Machine-learning estimates, not calculations

Calculations on Au migration by the interstitial mechanism in CdTe (space group F-43m) (zinc-blende, charge -1) with surrogate HSE06 hybrid DFT yield a migration barrier of 0.79 eV.
Calculations on migration of the Ba interstitial in polar orthorhombic hafnium oxide (space group Pca21, orthorhombic) (2+ charge state) with ML-estimated r2SCAN meta-GGA yield a migration barrier of 1.93 eV.
Calculations on migration of the Ta interstitial in θ-alumina (space group C2/m, monoclinic) (2+ charge state) with ML-r2SCAN meta-GGA yield a migration barrier of 1.42 eV.
With ML-estimated r2SCAN meta-GGA, we obtain for diffusion of Si-site N via Si vacancies in 4H-silicon carbide (space group P63mc, hexagonal) (2+ charge state) a migration barrier of 6.81 eV.
With ML-r2SCAN meta-GGA, we obtain for diffusion of Ge-site O via Ge vacancies in diamond-cubic germanium (space group Fd-3m, cubic) (2- charge state) a migration barrier of 1.19 eV.
With ML-estimated HSE06 hybrid DFT, we obtain for Pt migration by the vacancy mechanism in Si (space group Fd-3m) (diamond-cubic, on Si's site, paired with a vacancy of Si, charge 0) a migration barrier of 1.45 eV.
With ML-estimated r2SCAN meta-GGA, we obtain for migration of the Fe interstitial in garnet YAG (space group Ia-3d, cubic) (neutral charge state) a migration barrier of 0.48 eV.
Calculations on Fe migration by the interstitial mechanism in TiO2 (space group P42/mnm) (rutile, charge +2) with surrogate HSE06 hybrid DFT yield a migration barrier of 1.25 eV.
With ML-r2SCAN meta-GGA, we obtain for diffusion of O-site Ga via O vacancies in zircon-type hafnium silicate (space group I41/amd, tetragonal) (1- charge state) a migration barrier of 3.62 eV.
Calculations on migration of the Na interstitial in monoclinic zirconia (space group P21/c, monoclinic) (1+ charge state) with ML-predicted r2SCAN meta-GGA yield a migration barrier of 2.36 eV.
Calculations on Re migration by the vacancy mechanism in ZnS (space group F-43m) (zinc-blende, on Zn's site, paired with a vacancy of Zn, charge -2) with ML-estimated r2SCAN meta-GGA yield a migration barrier of 1.62 eV.
With surrogate HSE06 hybrid DFT, we obtain for migration of the Re interstitial in zinc-blende ZnSe (space group F-43m, cubic) (1- charge state) a migration barrier of 1.17 eV.
Calculations on Mn migration by the interstitial mechanism in GeO2 (space group P3121) (α-quartz, charge +3) with ML-r2SCAN meta-GGA yield a migration barrier of 0.39 eV.
Calculations on diffusion of Zr-site Sb via Zr vacancies in rock-salt zirconium nitride (space group Fm-3m, cubic) with estimated r2SCAN meta-GGA yield a migration barrier of 3.36 eV.
With surrogate r2SCAN meta-GGA, we obtain for diffusion of C-site W via C vacancies in diamond-cubic carbon (space group Fd-3m, cubic) (neutral charge state) a migration barrier of 8.66 eV.
With surrogate r2SCAN meta-GGA, we obtain for migration of the Mo interstitial in bixbyite scandium oxide (space group Ia-3, cubic) (3+ charge state) a migration barrier of 2.21 eV.
With ML-r2SCAN meta-GGA, we obtain for migration of the In interstitial in zinc-blende ZnTe (space group F-43m, cubic) (3+ charge state) a migration barrier of 1.18 eV.
Calculations on diffusion of B-site Be via B vacancies in zinc-blende boron arsenide (space group F-43m, cubic) (2+ charge state) with surrogate HSE06 hybrid DFT yield a migration barrier of 3.18 eV.
Calculations on migration of the C interstitial in rock-salt magnesium oxide (space group Fm-3m, cubic) (2+ charge state) with ML-predicted HSE06 hybrid DFT yield a migration barrier of 2.18 eV.
With ML-predicted r2SCAN meta-GGA, we obtain for migration of the Pt interstitial in wurtzite beryllium oxide (space group P63mc, hexagonal) (2+ charge state) a migration barrier of 1.68 eV.
With ML-r2SCAN meta-GGA, we obtain for migration of the C interstitial in β-gallium oxide (space group C2/m, monoclinic) (2- charge state) a migration barrier of 1.45 eV.
Calculations on migration of the Pd interstitial in orthorhombic disilicon dinitride oxide (space group Cmc21, orthorhombic) (2+ charge state) with ML-predicted r2SCAN meta-GGA yield a migration barrier of 0.56 eV.
With estimated HSE06 hybrid DFT, we obtain for migration of the Ru interstitial in zinc-blende gallium antimonide (space group F-43m, cubic) (1+ charge state) a migration barrier of 0.81 eV.
With surrogate r2SCAN meta-GGA, we obtain for Bi migration by the interstitial mechanism in GaP (space group F-43m) (zinc-blende, charge -1) a migration barrier of 1.05 eV.
Calculations on migration of the Mn interstitial in rhombohedral yttrium oxyfluoride (space group R-3m, rhombohedral) (1+ charge state) with ML-HSE06 hybrid DFT yield a migration barrier of 1.33 eV.
With ML-predicted r2SCAN meta-GGA, we obtain for S migration by the interstitial mechanism in SnO2 (space group P42/mnm) (rutile, charge +4) a migration barrier of 1.61 eV.
Calculations on migration of the Zr interstitial in rhombohedral lithium tantalate (space group R3c, rhombohedral) (4+ charge state) with estimated r2SCAN meta-GGA yield a migration barrier of 3.5 eV.
Calculations on migration of the Br interstitial in cuprite cuprous oxide (space group Pn-3m, cubic) (1- charge state) with surrogate HSE06 hybrid DFT yield a migration barrier of 0.28 eV.